# Output of a DFT surrogate (not first-principles results)

ML-r²SCAN+rVV10 run on K2Mn (No. 194) finished: size of the spin polarisation at Fermi level = 0.6 %
ML-r²SCAN run on Hf3Zn8Cu2Pb5Au (No. 71) finished: size of the spin polarisation at Fermi level = 2.2 %